These calculated values have been blurred a little, so none is exact

| Crystal | Symmetry | System | Method | Remark | Result |
|---|---|---|---|---|---|
| aluminum nitride (AlN) | - | C-on-N substitution paired with a B-on-Al substitution | approximate HSE | B_Al–C_N(+5) has rearranged away from the named sites; B_Al–C_N(+5) may not be converged; C_N(+4) may not be converged | pairing energy for (B_{Al}–C_{N})^5+ formed from B_{Al}^+ + C_{N}^4+ (> 0 is attractive) 2.82 eV |
| monoclinic hafnium oxide | P2_1/c, #14 | Si-on-Hf substitution paired with a Lu-on-Hf substitution | approximate HSE | - | pairing energy for (Lu_{Hf}–Si_{Hf})^- formed from Lu_{Hf}^- + Si_{Hf}^0 (> 0 is attractive) 0.81 eV |
| InGaZnO4 | P2/m | Hf on In's site next to a vacancy of O, an ordered alloy | approximate HSE | - | pairing energy for Fermi level at the valence band maximum (> 0 is attractive) -0.65 eV |
| beta-gallium oxide | C2/m, #12 | Mg-on-Ga substitution paired with an Al-on-Ga substitution | approximate HSE | - | pairing energy for Fermi level in the middle of the gap (> 0 is attractive) -0.29 eV |
| 4H-silicon carbide | P6_3mc, #186 | F-on-C substitution paired with a C-on-Si antisite defect | approximate HSE | - | pairing energy for (C_{Si}–F_{C})^2+ formed from C_{Si}^0 + F_{C}^2+ (> 0 is attractive) 2.32 eV |
| germanium (Ge) | - | substitutional Sn paired with substitutional In | approximate HSE | - | pairing energy for neutral pair from neutral constituents (> 0 is attractive) -0.27 eV |
| alpha-alumina | - | Hf-on-Al substitution paired with a C-on-Al substitution | approximate HSE | C_Al–Hf_Al(0) has rearranged away from the named sites | pairing energy for (C_{Al}–Hf_{Al})^0 formed from C_{Al}^- + Hf_{Al}^+ (> 0 is attractive) 2.13 eV |
| monoclinic zirconia | - | O interstitial paired with an O interstitial | approximate HSE | - | pairing energy for (O_{i}–O_{i})^+ formed from O_{i}^0 + O_{i}^+ (> 0 is attractive) -0.13 eV |